Source of all values: a machine-learned model estimating the named method's output, not calculations or measurements. Some random noise has been added.

If you need the segregation energy (best interface site versus semiconductor bulk, negative values favour pile-up) for an extra Co atom between lattice sites located at the silicon (100)/palladium monogermanide (MnP type) boundary (remark: an idealized interface), estimated r²SCAN gives -1.6 eV.
The estimated r²SCAN functional places the segregation energy per dopant atom for one Mn atom in an interstitial position in the interfacial region of europium (bcc)/silicon (100) (remark: an idealized interface) at about -2.14 eV.
The segregation energy (minimum dopant energy over interface sites minus its energy within the semiconductor) that estimated r²SCAN assigns to the PdGa₅/silicon (100) interface with one W atom in an interstitial position (remark: an idealized interface) is about -1.7 eV.
For a system consisting of substitutional In in the interfacial region of niobium diboride/silicon (110) (remark: an idealized interface), the estimated r²SCAN dopant segregation energy is about -2.2 eV.
The value we adopt for the estimated r²SCAN dopant segregation energy of a single Zn interstitial at the interface of silicon (100) with an overlayer of platinum (remark: an idealized interface) is -2.9 eV.
